Predictions of a model fitted to DFT for possibly hypothetical materials (not first-principles results):

Formula & Method & Energy per unit interface area [J/m²] \\
\hline
NiAs/GaAs (001) contact & ML-DFT (r2SCAN) & 1.00 \\
ZrOs$_2$/InP (110) contact & ML-DFT (r2SCAN) & 0.34 \\
YCu$_5$/AlGaAs$_2$ (001) contact & ML-DFT (r2SCAN) & 0.18 \\
Ti$_3$AlC$_2$/CdS (10$\bar{1}$0) contact & ML-DFT (r2SCAN) & -1.74 \\
Pd$_2$B/InAlAs$_2$ (110) contact & ML-DFT (r2SCAN) & 0.44 \\
Hf$_2$Pd/AlSb (001) contact & ML-DFT (r2SCAN) & 0.53 \\
MoIr3 on BAs(110) & ML-DFT (r2SCAN) & 1.70 \\
YC$_2$/H-terminated diamond (110) contact & ML-DFT (r2SCAN) & 0.29 \\
VH$_2$/InGaAs$_2$ (001) contact & ML-DFT (r2SCAN) & 1.15 \\
La$_3$Se$_4$/InGaP$_2$ (001) contact & ML-DFT (r2SCAN) & 0.42 \\
Na/InGaP$_2$ (001) contact & ML-DFT (r2SCAN) & -0.54 \\
VGe2 on GaSb(110) & ML-DFT (r2SCAN) & 1.07 \\